Machine-learning estimates, not calculations

{"compound": "Pm-3m ThRh3(100) on P63/mcm Y5Si3(10-10)", "method": "ML-r2SCAN+rVV10", "work of separation [J/m²]": 4.9}
{"compound": "Pd13Te3(100)/VP(10-10) interface", "method": "ML-r2SCAN+rVV10", "work of separation [J/m²]": 2.9}
{"compound": "SrAgP(0001)/La3TaO7(110) interface", "method": "ML-r2SCAN+rVV10", "work of separation [J/m²]": 2.1}
{"compound": "Ta2Se3(10-1)/RbBr(100) interface", "method": "ML-r2SCAN+rVV10", "remark": "this method failed a lab check: work of separation", "work of separation [J/m²]": 0.3}
{"compound": "CaF2(110)/Rb2HgO2(110) interface", "method": "ML-r2SCAN+rVV10", "work of separation [J/m²]": 0.7}
{"compound": "Fm-3m NaCl(110) on Fm-3m LiF(100)", "method": "ML-r2SCAN+rVV10", "work of separation [J/m²]": 0.3}
{"compound": "PtSb(10-11)/MoB(001) interface", "method": "ML-r2SCAN+rVV10", "work of separation [J/m²]": 2.7}
{"compound": "TbZn(100)/Pd4S(001) interface", "method": "ML-r2SCAN+rVV10", "work of separation [J/m²]": 4.7}